Estimated by a model fitted to DFT

Formula	Space group	System	Method	Activation energy for migration [eV]
HfO2	P21/c	N in interstitial configuration in the -3 charge state, monoclinic	surrogate r2SCAN	2.35